# ML estimates for materials that may not exist (not calculations)

ML-DFT-HSE06 run on Cr2(TcO4)3 (space group R-3) finished: estimated energy band gap = 1.04 eV
ML-DFT-HSE06 run on NaScHfO4 (space group Pmc21) finished: estimated energy band gap = 5.75 eV
ML-DFT-HSE06 run on Li4BaSe3 (space group R-3m) finished: estimated energy band gap = 3.14 eV
ML-DFT-HSE06 run on WFeBaKO5F (space group Imm2, no. 44) finished: estimated energy band gap = 2.52 eV
ML-HSE06+D3 run on Sn2CdHgLi4S8 (space group P-4, no. 81) finished: estimated energy band gap = 2.97 eV
ML-DFT-HSE06 run on CuMg2Se6 (space group P-3) finished: estimated energy band gap = 0.04 eV
ML-DFT-HSE06 run on Ca8Te2Se3S3 (space group Cc, no. 9) finished: estimated energy band gap = 2.81 eV
ML-DFT-HSE06 run on GaSnGd3 (space group Pnma, no. 62) finished: estimated energy band gap = 0.00 eV